These calculated values have been blurred a little, so none is exact

| Crystal | Symmetry | Case | Theory | Remark | Result |
|---|---|---|---|---|---|
| monoclinic HfO2 | P2_1/c | N interstitial next to a substitutional Nb impurity at the Hf site (N_{i}–Nb_{Hf}) | approximate HSE06 hybrid DFT | Nb_Hf–N_i can rearrange into a lower defect; N_i(-3) can rearrange into a lower defect; the host may rearrange around N_i(-3); N_i can rearrange into a lower defect | association energy (Fermi energy at the conduction band edge, isolated defects minus complex) -0.3 eV |
| Al2O3 | C2/m | Ni_{i} migration, θ-phase, neutral charge state | approximate r2SCAN meta-GGA | - | migration energy barrier along the [0 1 0] direction 0.38 eV |
| InGaZnO4 | P2/m | Ga on Zn's site next to a vacancy of O, an ordered alloy | approximate HSE06 hybrid DFT | - | transition level (3+/+) above Ev 2.32 eV |